Surrogate-model predictions (not simulated directly):

ML-DFT (r2SCAN) predicts that Ca3V3Bi3S2O21 (Cc) has a m_e* of 6.8 mₑ.
ML-r2SCAN+U predicts that Ga₂VSbO₈ (Cmmm) has a m_e* of 1.21 mₑ.
ML-r2SCAN+rVV10 predicts that La₃Ge₄Bi₃TeSe₁₂ (Cc) has a m_e* of 0.46 mₑ.
ML-DFT (r2SCAN) predicts that Na₃AsSe₃S (R3c) has a m_e* of 0.60 mₑ.
ML-r2SCAN+rVV10, without spin-orbit coupling, over all directions predicts that Ca₃VIn₃O₁₀ (P3m1) has a m_e* of 2.08 mₑ.
ML-r2SCAN+rVV10 gives Gd₂MgHgGe₂Te₅Se₂ (R3m) a m_e* of 0.52 mₑ.
ML-r2SCAN+rVV10 gives Sr₃WO₆ (R-3) a m_e* of 1.60 mₑ.
ML-r2SCAN+rVV10 predicts that NaLiZnTe2 (I-4m2) has a m_e* of 0.199 mₑ.